Estimated by a model fitted to DFT

With surrogate r2SCAN+rVV10, we obtain for ScSb (100) [Fm3̄m]/HgCdO₂ (111̄) [C2/m] (remark: this method failed a lab check: work of separation) a work of separation of 1.68 J/m2.
Calculations on Ta (100) [Im3̄m]/Zr₂Ni (101) [I4/mcm] with surrogate r2SCAN+rVV10 yield a work of separation of 3.96 J/m2.
With surrogate r2SCAN+rVV10, we obtain for Pt (100) [Fm3̄m]/Os (101̄1) [P6₃/mmc] a work of separation of 5.63 J/m2.
Calculations on ErAs (100) [Fm3̄m]/RuAl (110) [Pm3̄m] with surrogate r2SCAN+rVV10 yield a work of separation of 2.42 J/m2.